Machine-learning estimates, not calculations

Within estimated HSE06 hybrid DFT, a pair made of a substitutional F impurity at the O site and Cu in an interstitial position in monoclinic HfO2 in P2_1/c is found to have an association energy for F_O^• + Cu_i′ → (F_O–Cu_i)^× (isolated defects minus complex) of 0.63 eV.
A pair made of a substitutional Au impurity at the Si site and a substitutional Mg impurity at the Si site in 4H-SiC was studied in surrogate HSE06 hybrid DFT, where its association energy for Au_Si′′ + Mg_Si′′ → (Au_Si–Mg_Si)′′′′ (isolated defects minus complex) equals -1.36 eV.
A pair made of a substitutional Ge impurity at the Ga site and a substitutional P impurity at the Ga site in wurtzite GaN was studied in ML-estimated HSE06 hybrid DFT, where its association energy for neutral defects (isolated defects minus complex) equals 0.27 eV.